Within ML-r2SCAN+rVV10, R-3m YOF(0001) on Fm-3m Li3Sb(110) is found to have an interface dipole of -1.41 eV. Ag2 Ga2 S6 Si1 [Cc, #9] was studied in ML-r2SCAN, where its highest longitudinal piezoelectric charge constant d equals 5.7 pC/N. a-Si<sub>28.6</sub>P<sub>2.7</sub>Ca<sub>2.4</sub>O<sub>66.3</sub> was studied in ML-r2SCAN with HSE06's shift (remark: a learned potential made the glass; this method failed a lab check), where its RI at 633 nm equals 1.486. Within ML-r2SCAN+U, Ca1 Co1 Na1 O6 W1 [P2<sub>1</sub>, #4] is found to have a vib. free energy (298 K) of 41 meV/atom.